Estimates from a network trained on simulations for possibly hypothetical materials

Fe(110) on NaF(001) (rock salt structure)
functional: ML-r2SCAN+rVV10 with HSE06 band edges
n-SBH: 3.39 eV

ZrO₂(101) (tetragonal zirconia structure)–AgMg(110) interface
functional: ML-r2SCAN+rVV10 with HSE06 band edges
n-SBH: 1.10 eV